Properties predicted by machine learning for possibly hypothetical materials (not calculations)

Calculations on BaZrF6 [R-3m] with ML-r2SCAN shifted to the HSE06 gap yield an optical anisotropy Δn in the long-wavelength limit of 0.029.